Estimated by a model fitted to DFT

{"formula": "monoclinic HfO2", "case": "Mg-on-Hf substitution paired with a Re-on-Hf substitution", "xc": "ML-predicted HSE06", "remark": "shallow levels aren't counted", "(2-/3-) charge transition level above the VBM [eV]": 5.28}